ML estimates for known or invented materials (not calculations):

1L-PtTe2 in contact with Ru(0001); ML-r2SCAN+rVV10; energy per unit area to separate the interface into unrelaxed slabs: 1.93 J/m^2
copper in gold at 800 K; ML-r2SCAN; intergranular segregation free energy: -0.16 eV
amorphous Ge32Si11As8Se49; ML-r2SCAN+D3 (remark: a learned potential made the glass); predicted bandgap energy with band tails omitted: 1.57 eV
GeAsH7S2O5 (P21); ML-r2SCAN+U+rVV10 and HSE06; optical dielectric constant: 3.03